| Compound | Symmetry | System | Functional | Remark | Result |
|---|---|---|---|---|---|
| Sr2Ga2Ge | C2/m | (001) surface | ML-r2SCAN meta-GGA | - | WF 3.0 eV |
| In2Se3(10-10) [P61]/AgTcO4(001) [I41/a] junction | - | - | ML-r²SCAN+rVV10 | this method failed a lab check | separation work 0.5 J m-2 |
| Nb5Te4(110) [I4/m]/InN(10-10) [P63mc] junction | - | - | ML-r²SCAN+rVV10 | this method failed a lab check | separation work 1.3 J m-2 |
| Al(001)/orthorhombic perovskite-structured SrHfO3(001) | - | - | ML-r²SCAN+rVV10 with HSE06 band edges | - | electron barrier height 1.3 eV |
| Ga8Zn2Al12Mg3Se35 | Imm2 | (010) facet | ML-r2SCAN meta-GGA | - | surface energy per unit area 0.4 J m-2 |
| Cu3Ag3Zn2 | Immm | - | ML-r2SCAN meta-GGA | - | free-carrier plasma frequency 8.2 eV |
| PtIr9Ti2 | P4/mmm | paired Ir-on-Pt and Pt-on-Ir antisites, charge: 0 | ML-r2SCAN meta-GGA | - | energy required to interchange two atoms on nearby lattice sites -0.3 eV |
| LiNCu | P-3m1 | (01-12) surface | ML-r2SCAN meta-GGA | - | surface energy per unit area 0.7 J m-2 |
| Ca38Ta29Zr22Ti11 glass | - | - | ML-r2SCAN meta-GGA | a learned potential made the glass; the modulus is about 15% above a fully relaxed glass's | E 37 GPa |
| Al3BeAs2Se2 | P-4m2 | (001) facet, from the bulk band edges | ML-r2SCAN meta-GGA | - | IP 5.1 eV |
| BeCd3Te4 | P-43m | (100) facet | ML-r2SCAN meta-GGA | - | IP 5.3 eV |
| film of K2Te(110) [Fm-3m] on MgF2(100) [P42/mnm] | - | - | ML-r²SCAN+rVV10 with HSE06 band edges | - | E_v(K2Te) - E_v(MgF2) 5.5 eV |
| Mo | Fm-3m | dilute Ba solute | ML-r2SCAN meta-GGA | - | dissolution energy from the elemental solute 6.2 eV |
| SnAg2GeS4 | Pmn21 | (210) facet | ML-r²SCAN+rVV10 | - | IP 5.7 eV |
| CoSb2F8 | C2/m | - | ML-r²SCAN+U | - | electron effective mass m* 2.6 m_e |
| GaNiV6 | R-3m | (0001) facet | ML-r2SCAN meta-GGA | - | WF 4.2 eV |
| In0.4375Ga0.5625As0.25P0.75/HgCdS (Hg fraction 0.5), pseudomorphic on ZnSe(001) | - | - | ML-HSE06 + spin-orbit coupling | this method failed a lab check | E_c(Hg0.5Cd0.5S) - E_c(In0.4375Ga0.5625As0.25P0.75) -1.1 eV |
| Hf4C2Bi | R-3m | - | ML-r2SCAN meta-GGA | - | incompressibility 138 GPa |
| Cu3IrMg2 | R-3m | - | ML-r2SCAN meta-GGA | - | ΔE_f -0.2 eV atom⁻¹ |
| BeTe(110) contacted by RhGe | - | - | ML-r2SCAN meta-GGA | - | interfacial energy γ 1.2 J m-2 |
| Al(110)/ML PtS2 | - | - | ML-r²SCAN+rVV10 with HSE06 band edges | this method failed a lab check | electron barrier height 1.0 eV |
| AlBe2NaO4 | R-3m | - | ML-r2SCAN meta-GGA | without LO-TO splitting | highest Γ-point phonon frequency 925 cm⁻¹ |
| Al3S | Cmcm | - | ML-r2SCAN meta-GGA | - | electron-phonon resistivity at 300 K 17 μΩ·cm |
| Pt8Fe | I4/mmm | - | ML-r2SCAN meta-GGA | - | predicted band gap 0.0 eV |